Predictions of a model fitted to DFT for known or invented materials:

When Y3Mn2N6 [P4/mmm] is calculated with ML-r2SCAN, the elastic constant (C33) is 318 GPa.

When Ba₄La₂ON₄ [Cmce, orthorhombic] is calculated with ML-r2SCAN, the elastic constant (C33) is 87 GPa.

We ran ML-r2SCAN on V₂CoB₂ [P4/mbm, tetragonal] and found that its elastic constant (C33) is 459 GPa.

We ran ML-r2SCAN on In₃TiCu₄ [Pmmm, orthorhombic] and found that its elastic constant (C33) is 146 GPa.